Output of a DFT surrogate for known or invented materials (not calculations)

We ran ML-r2SCAN+rVV10 on amorphous Te11Ir89 (remark: a learned potential made the glass) and found that its density is 14.48 g/cm³.

We ran ML-r2SCAN+rVV10 on amorphous Sb66Si34 oxide (remark: a learned potential made the glass) and found that its density is 4.55 g/cm³.

When amorphous Hf46Al39Zr15 oxide is calculated with ML-r2SCAN+rVV10 (remark: a learned potential made the glass), the density is 6.86 g/cm³.

We ran ML-r2SCAN+rVV10 on non-crystalline La0.54Al0.36B0.1O1.09N0.27 (remark: a learned potential made the glass) and found that its density is 5.12 g/cm³.

We ran ML-r2SCAN+rVV10 on non-crystalline (ZnO)0.925(La2O3)0.059(Al2O3)0.016 (remark: a learned potential made the glass) and found that its density is 5.61 g/cm³.

We ran ML-r2SCAN+rVV10 on amorphous Ta36Si42Te22 (remark: a learned potential made the glass) and found that its density is 8.68 g/cm³.

We ran ML-r2SCAN+rVV10 on non-crystalline Si0.88Mg0.12O0.58N0.87 (remark: a learned potential made the glass) and found that its density is 2.85 g/cm³.

We ran ML-r2SCAN on a-Fe49Co12Nb7B32 (at.%) (remark: a learned potential made the glass) and found that its density is 7.38 g/cm³.

We ran ML-r2SCAN+rVV10 on non-crystalline Ti0.4Si0.37Al0.23O1.08N0.53 (remark: a learned potential made the glass) and found that its density is 3.33 g/cm³.

When a-W51Ta40Ir9 (at.%) is calculated with ML-r2SCAN (remark: a learned potential made the glass), the density is 16.62 g/cm³.

When amorphous Sb39Si6Se55 is calculated with ML-r2SCAN+rVV10 (remark: a learned potential made the glass), the density is 4.97 g/cm³.

When non-crystalline (ZnO)0.6(TeO2)0.4 is calculated with ML-r2SCAN+rVV10 (remark: a learned potential made the glass), the density is 5.56 g/cm³.

We ran ML-r2SCAN+rVV10 on non-crystalline (In2O3)0.463(Sc2O3)0.389(BaO)0.148 (remark: a learned potential made the glass) and found that its density is 5.54 g/cm³.

We ran ML-r2SCAN+rVV10 on non-crystalline Ge35Si8Te29Se28 (at.%) (remark: a learned potential made the glass) and found that its density is 4.77 g/cm³.

We ran ML-r2SCAN on a-Fe50Co22Ni17P11 (at.%) (remark: a learned potential made the glass) and found that its density is 7.82 g/cm³.

When non-crystalline Ge63As23Te6S8 (at.%) is calculated with ML-r2SCAN+rVV10 (remark: a learned potential made the glass), the density is 5.00 g/cm³.

We ran ML-r2SCAN+rVV10 on amorphous Ta64Zr27Mg9 oxide (remark: a learned potential made the glass) and found that its density is 6.98 g/cm³.

When non-crystalline (GeO2)0.67(MgO)0.24(SiO2)0.09 is calculated with ML-r2SCAN+rVV10 (remark: a learned potential made the glass), the density is 3.85 g/cm³.

We ran ML-r2SCAN+rVV10 on amorphous Ni50Al34Hf16 oxide (remark: a learned potential made the glass) and found that its density is 5.73 g/cm³.

When non-crystalline Ge10Te22Se68 (at.%) is calculated with ML-r2SCAN+rVV10 (remark: a learned potential made the glass), the density is 4.62 g/cm³.

When non-crystalline Hf0.59Y0.32Zr0.09O0.55N0.86 is calculated with ML-r2SCAN+rVV10 (remark: a learned potential made the glass), the density is 8.00 g/cm³.

We ran ML-r2SCAN on non-crystalline Ni53Bi28Mo4N15 (at.%) (remark: a learned potential made the glass) and found that its density is 9.28 g/cm³.

We ran ML-r2SCAN+rVV10 on amorphous Sn39Al27In17Ga17 oxide (remark: a learned potential made the glass) and found that its density is 5.71 g/cm³.

When amorphous Zr81B12Hf7 is calculated with ML-r2SCAN (remark: a learned potential made the glass), the density is 6.89 g/cm³.